Surrogate-model predictions

orthorhombic SrZrO3(001) on an Ag3PO4(110) substrate
functional: ML-predicted r²SCAN+rVV10
work of separation per unit area: 1.6 J/m^2

PdCu3(100) on a Sr3SnO(100) substrate
functional: ML-predicted r²SCAN+rVV10
work of separation per unit area: 2.1 J/m^2

Pnnm Zr2Se(100) on P4/mmm MnPd(110)
functional: ML-predicted r²SCAN+rVV10
work of separation per unit area: 2.4 J/m^2

SrAg5(0001) on a zinc-blende BN(111)A substrate
functional: ML-predicted r²SCAN+rVV10
remark: this method failed a lab check: work of separation
work of separation per unit area: 1.6 J/m^2

Fm-3m NdTe(100) on P-62m TaN(11-20)
functional: ML-predicted r²SCAN+rVV10
work of separation per unit area: 1.7 J/m^2

Cr2AlC(0001) on a ThRh3(111) substrate
functional: ML-predicted r²SCAN+rVV10
work of separation per unit area: 4.9 J/m^2

TiTe2(0001) on a Ti3AlC(111) substrate
functional: ML-predicted r²SCAN+rVV10
work of separation per unit area: 1.8 J/m^2

P63/mmc V2AlC(0001) on Fm-3m PbSe(110)
functional: ML-predicted r²SCAN+rVV10
remark: this method failed a lab check: work of separation
work of separation per unit area: 2.5 J/m^2